Approximate values: calculated results with some random noise added.

[approximate PBE0] The (+/0) CTL above the VBM for a calcium–carbon defect pair (Ca_Al–C_Al) in sapphire (Al2O3) is about 1.52 eV.
What does approximate PBE0 give for the (−/2−) CTL above the VBM of a vacancy–carbon defect pair (V_O–C_O) in alpha-quartz SiO2 (P3221) (remark: C_O–v_O(-1) has rearranged away from the named sites; C_O–v_O(-2) has rearranged away from the named sites)? about 7.2 eV.
For La on Al's site next to interstitial Cu in alpha-Al2O3 (R-3c) (remark: La_Al–Cu_i(+2) is lower with its parts further apart), the approximate DFT-HSE06 (2+/+) CTL above the VBM is about 2.5 eV.
Using approximate DFT-HSE06, we find that the (0/2−) CTL above the VBM for a phosphorus–boron defect pair (P_Si–B_Si) in β-Si3N4 is 4.45 eV.
The (0/−) CTL above the VBM for B on Si's site in alpha-quartz SiO2 (P3221), according to approximate DFT-HSE06, is 1.97 eV.
The entry for C on O's site next to Sr on Hf's site in HfZrO4 (Pc, an ordered alloy) records the approximate PBE0 (2−/3−) CTL above the VBM as 4.67 eV.
